{"formula": "largely disordered RuPd on Al2O3, interfacial oxygen 4.5 nm⁻²", "xc": "ML-r2SCAN meta-GGA", "remark": "a learned potential made the glass; this method failed a lab check", "effective work function [eV]": 5.82}